Output of a DFT surrogate for real and hypothetical materials (not first-principles results):

crystal	space group	method	imaginary part of the dielectric constant due to interband transitions at 5 eV
Co2AgTl2	P4/mbm	ML-r²SCAN	6.0
Al<sub>2</sub>Rh<sub>4</sub>ScZn	#6	ML-r²SCAN	9
Al<sub>2</sub>CaIrLa<sub>3</sub>Pd<sub>3</sub>	#160	ML-r²SCAN	6.7
Ag<sub>2</sub>Ba<sub>4</sub>Ga<sub>5</sub>La	#156	ML-r²SCAN	4.7
CaGe<sub>4</sub>Sb<sub>6</sub>Tc<sub>3</sub>Th<sub>3</sub>	#187	ML-r²SCAN	13
As<sub>6</sub>Rh<sub>7</sub>Sc<sub>4</sub>	#229	ML-r²SCAN	9
BaPd2Ag3	P6/mmm	ML-r²SCAN	4.0
GeRh<sub>3</sub>Sr<sub>2</sub>	#166	ML-r²SCAN	6.1
Ti6IrSn2	P-62m	ML-r²SCAN	9
Ge<sub>12</sub>SrTa	#225	ML-r²SCAN	10
Ag<sub>2</sub>CaNi<sub>4</sub>Y<sub>2</sub>	#12	ML-r²SCAN	4.5
AlMgSr	#74	ML-r²SCAN	3.1